ML-r2SCAN meta-GGA predicts that Ga3Ge2NiSr3 (P-62m) has a single-crystal elastic constant C11 of 78 GPa.
ML-r²SCAN+rVV10 and r²SCAN gives Be2Te3Zn (Cc) a single-crystal elastic constant C11 of 109 GPa.
ML-r2SCAN meta-GGA predicts that O4Pd2Sr (P42/mmc) has a single-crystal elastic constant C11 of 144 GPa.
ML-r2SCAN meta-GGA gives O5PdSrY2 (P4/mbm) a single-crystal elastic constant C11 of 217 GPa.
ML-r2SCAN meta-GGA predicts that Hf5N4Tl2 (R-3m) has a single-crystal elastic constant C11 of 332 GPa.
ML-r²SCAN+U gives MnO8Se2Ti (P1) a single-crystal elastic constant C11 of 94 GPa.
ML-r²SCAN+rVV10 gives S2SiTeY4 (Cm) a single-crystal elastic constant C11 of 141 GPa.
ML-r2SCAN meta-GGA gives Al2Nd2Pt15 (R-3m) a single-crystal elastic constant C11 of 303 GPa.